{"compound": "SnLa2FeSe5", "space_group": "I4/mcm", "method": "ML-r²SCAN", "average electron effective mass [m0]": 3.8}
{"compound": "(210)-oriented TeSO5 surface", "space_group": "P-1", "system": "from the bulk band edges", "method": "ML-r²SCAN", "E_vac − E_VBM [eV]": 8.02}
{"compound": "NaSi3As3", "space_group": "P6_3/m", "system": "at 300 K", "method": "ML-r²SCAN+rVV10", "lattice thermal conductivity without isotope scattering [W m-1 K-1]": 2.49}
{"compound": "Lu3Cu3Bi4", "space_group": "I-43d", "method": "ML-r²SCAN+rVV10", "bulk modulus K [GPa]": 83}
{"compound": "SrCa2O3", "space_group": "P-3m1", "system": "V_O center", "method": "ML-DD-RSH-CAM", "remark": "further charges may be stable", "(+/0) thermodynamic transition level above the valence band edge [eV]": 4.97}
{"compound": "GaGe", "space_group": "Pmma", "method": "ML-r²SCAN", "formation energy per atom [eV/atom]": 0.04}
{"compound": "Ba10Sn2Ge2Bi3Au3", "space_group": "Pc", "method": "ML-r²SCAN", "estimated VBM–CBM gap [eV]": 0.47}
{"compound": "Ga0.625In0.375As/InP interface, strained to In0.4375Ga0.5625As (001)", "method": "ML-HSE06+SOC", "remark": "this method failed a lab check", "barrier height for holes going from In0.375Ga0.625As to InP [eV]": 0.44}
{"compound": "CsAsO3", "space_group": "P2_12_12_1", "method": "ML-GW (G0W0 from r²SCAN)", "estimated VBM–CBM gap [eV]": 7.24}
{"compound": "SrAlCr2O8", "space_group": "P-1", "method": "ML-r²SCAN+U", "remark": "without LO-TO splitting", "highest phonon wavenumber at q = 0 (without LO–TO splitting) [1/cm]": 972}
{"compound": "Pmc2_1 AlInN2 (100) [wurtzite (11-20)] covered by R-3m CuAlO2 (01-12)", "method": "ML-r²SCAN+rVV10", "remark": "this method failed a lab check", "work of separation [J m-2]": 1.57}
{"compound": "P-3m1 CaZn2As2 (0001) on top of Pm-3m Mg3NF3 (100)", "method": "ML-r²SCAN+rVV10 with HSE06 band edges", "barrier height for holes going from CaZn2As2 to Mg3NF3 [eV]": 2.74}
{"compound": "magnesium selenide", "space_group": "Cmcm", "system": "Mg and Se on each other's sites, charge: 0", "method": "ML-r²SCAN+rVV10", "ΔE for site exchange of a nearby atom pair [eV]": 6.94}
{"compound": "two-layer Bi2TeS2", "method": "ML-r²SCAN+rVV10", "remark": "this method failed a lab check", "work of separation [J m-2]": 0.278}
{"compound": "KLi6UO6", "space_group": "R-3m", "method": "ML-HSE06", "m_h* [m0]": 30.4}
{"compound": "TaPt6Be", "space_group": "Fm-3m", "method": "ML-r²SCAN", "formation energy per atom [eV/atom]": -0.59}
{"compound": "TlMgO(PO4)", "space_group": "C2/c", "method": "ML-r²SCAN", "estimated VBM–CBM gap [eV]": 2.29}
{"compound": "ZnFeRhOF8", "space_group": "Immm", "method": "ML-r²SCAN+U", "formation energy per atom [eV/atom]": -2.07}
{"compound": "Y5Zn3", "space_group": "I4/mcm", "method": "ML-r²SCAN", "bulk modulus K [GPa]": 55}
{"compound": "Ag (111)/IrSi (010)", "method": "ML-r²SCAN+rVV10", "remark": "this method failed a lab check", "work of separation [J m-2]": 2.54}
{"compound": "TbGa", "space_group": "Pm-3m", "method": "ML-r²SCAN", "electrical resistivity at 300 K [μΩ·cm]": 34.4}
{"compound": "I-42d AgAlSe2 (103) covered by Pm-3m TmMg (110), lattice match 3", "method": "ML-r²SCAN+rVV10", "remark": "this method failed a lab check", "work of separation [J m-2]": 2.09}
{"compound": "zirconium dioxide", "space_group": "Pbca", "system": "Mn_Zr center", "method": "ML-HSE06", "remark": "further charges may be stable", "(+/0) thermodynamic transition level above the valence band edge [eV]": 0.52}
{"compound": "Mg3Be4Te7", "space_group": "P3m1", "system": "N on Te's site, in the growth that favours it most", "method": "ML-r²SCAN with HSE06 band edges", "remark": "further charges may be stable", "midgap formation energy [eV]": 1.51}